ML-r²SCAN+rVV10 gives monoclinic Bi$_4$SnSe$_7$ (P2$_1$/m) a Poisson's ratio σ of 0.288.